Surrogate-model predictions

| formula | method | remark | work of separation [J/m²] |
|---|---|---|---|
| Ba2MgWO6 (100) [Fm-3m] with a PtP2 (100) [Pa-3] overlayer | ML-r2SCAN+rVV10 | - | 1.6 |
| TiGe2 (111) [Fddd] with a MnPt (001) [P4/mmm] overlayer | ML-r2SCAN+rVV10 | - | 3.1 |
| Bi2O2Te (101) [I4/mmm] with a NiS (11-20) [R3m] overlayer | ML-r2SCAN+rVV10 | this method failed a lab check: work of separation | 0.6 |
| Sn (100) [I4_1/amd] with a TiC (100) [Fm-3m] overlayer | ML-r2SCAN+rVV10 | - | 1.5 |
| SnF3 (100) [Fm-3m] with a TiGe2 (001) [Fddd] overlayer | ML-r2SCAN+rVV10 | this method failed a lab check: work of separation | 0.9 |
| P63/mcm Hf5Ge3(10-10) on P-4m2 AlInP2(100) [zincblende (110)] | ML-r2SCAN+rVV10 | this method failed a lab check: work of separation | 2.5 |
| RbIO3 (11-20) [R3m] with a CoSi (110) [P2_13] overlayer | ML-r2SCAN+rVV10 | this method failed a lab check: work of separation | 2.2 |
| Ia-3 Mg3P2(110) on F-43m BeS(110) | ML-r2SCAN+rVV10 | - | 0.6 |
| Zn(0001) on ThO2(110) (fluorite structure) | ML-r2SCAN+rVV10 | this method failed a lab check: a work of adhesion's change between two substrates | 0.8 |
| PtSe2 (0001) [P-3m1] with a Cu3Au (100) [Pm-3m] overlayer | ML-r2SCAN+rVV10 | - | 1.5 |
| MoB2 (01-12) [R-3m] with a Cs (110) [Im-3m] overlayer | ML-r2SCAN+rVV10 | - | 1.1 |
| MgTa2O6 (101) [P4_2/mnm] with a MnF2 (100) [P4_2/mnm] overlayer | ML-r2SCAN+rVV10 | - | 1.3 |
| Fd-3m SrPd2(111) on Ccce AuSn4(010) | ML-r2SCAN+rVV10 | - | 2 |
| HgIn (01-12) [R-3m] with an IrGe (101) [Pnma] overlayer | ML-r2SCAN+rVV10 | - | 1.8 |
| Pnma K2SO4(100) on F-43m GaAs(110) | ML-r2SCAN+rVV10 | - | 0.3 |
| BaSb2O6 (10-12) [P-31m] with a ZrTe (10-11) [P-6m2] overlayer | ML-r2SCAN+rVV10 | this method failed a lab check: work of separation | 2.6 |
| Ba2ZnBi2 (110) [Ibam] with a NiF2 (110) [P4_2/mnm] overlayer | ML-r2SCAN+rVV10 | - | 0.8 |
| CuInTe2 (103) [I-42d] with a Cd (10-10) [P6_3/mmc] overlayer | ML-r2SCAN+rVV10 | this method failed a lab check: work of separation | 0.9 |
| NbRh3 (100) [Pm-3m] with a Ti6Ge5 (010) [Ibam] overlayer | ML-r2SCAN+rVV10 | - | 4.2 |
| AlAs (111)B [F-43m] with a Pt2Si (101) [I4/mmm] overlayer | ML-r2SCAN+rVV10 | this method failed a lab check: work of separation | 2.3 |
| YPt2 (110) [Fd-3m] with a NbAs (103) [I4_1md] overlayer | ML-r2SCAN+rVV10 | - | 2.6 |
| Sr4P2O (110) [I4/mmm] with a NiGe (011) [Pnma] overlayer | ML-r2SCAN+rVV10 | this method failed a lab check: work of separation | 1 |
| Rh (110) [Fm-3m] with a Pt2Ge (10-11) [P-62m] overlayer | ML-r2SCAN+rVV10 | - | 3.8 |
| Nb3Te4 (10-10) [P6_3/m] with a LaGa2 (0001) [P6/mmm] overlayer | ML-r2SCAN+rVV10 | - | 1.6 |